Rough figures, taken from calculations and perturbed at random.

Our approximate r2SCAN (VASP, on a learned potential's structure, mesh ang: 27) estimate of the segregation energy per defect for a Σ5 (100) twist boundary in copper with the atom at the spacious site removed is about -1.00 eV.
Approximate r2SCAN (Ansatz, on a learned potential's structure, mesh ang: 32) segregation energy per defect for a Σ9(221) grain boundary in Cu with O in hole 1 and S for its tight atom: -0.52 eV.
Within approximate DFT (r2SCAN), the segregation energy per defect for a Σ13(320) Cu grain boundary with O at interstitial site 3 comes to -0.94 eV.
At the approximate HSE06 (Ansatz, on a learned potential's structure, coarse mesh) level, the segregation energy per defect for a Σ5(210) grain boundary in Ir with Cl for its roomy atom is -2.29 eV.
The entry for a Σ27(115) grain boundary in Co with Si for its tight atom records the approximate r2SCAN (Ansatz, mesh ang: 45) segregation energy per defect as -0.5 eV.
